ML-r²SCAN+U and HSE06 gives tetragonal F18SiTe3Ti2 in #119 a low-frequency dielectric constant of 9.0.
ML-r2SCAN predicts that orthorhombic Al4CaO8Pb in #44 has a low-frequency dielectric constant of 15.1.
ML-r²SCAN+U and HSE06 gives melilite-type Ge2MnO7Sr2 a low-frequency dielectric constant of 10.1.
ML-HSEsol predicts that monoclinic In4PbSe7 in #5 has a low-frequency dielectric constant of 16.4.
ML-r2SCAN predicts that triclinic Ba9Ga4In5Nb3O30 in #1 has a low-frequency dielectric constant of 29.1.
ML-r²SCAN+U and HSE06 gives orthorhombic Nb2O6VZn in #70 a low-frequency dielectric constant of 17.5.
ML-r2SCAN gives orthorhombic Au3BaGaS4 in #19 a low-frequency dielectric constant of 11.9.
ML-r²SCAN+U+rVV10, with HSE06's ε∞ gives PdLi2O3 in P21212 a low-frequency dielectric constant of 12.9.